formula & symmetry & method & m* of holes parallel to the (001) plane [m0] \\
\hline
Cl$_{5}$Cs$_{2}$FSi & I4mm, no. 107 & ML-r²SCAN+rVV10 & 1.60 \\
La6TiGe2S14 & P3 & ML-DFT-r2SCAN & 17.1 \\
Ca$_{4}$GeSi & R$\bar{3}$m, no. 166 & ML-DFT-r2SCAN & 2.42 \\
FNbO$_{9}$TiV$_{2}$ & P4/n, no. 85 & ML-r²SCAN+U & 2.75 \\
Bi$_{2}$Ca$_{3}$Pd$_{3}$S$_{14}$V$_{2}$ & P$\bar{4}$2$_{1}$c, no. 114 & ML-r²SCAN+rVV10 & 3.9 \\
AlO$_{6}$SbSn & P4$_{2}$nm, no. 102 & ML-r²SCAN+U & 1.39 \\
AgSeOF3 & P42/n & ML-DFT-r2SCAN & 7.0 \\
InGa4P5 & R3m & ML-r²SCAN+rVV10 & 0.38 \\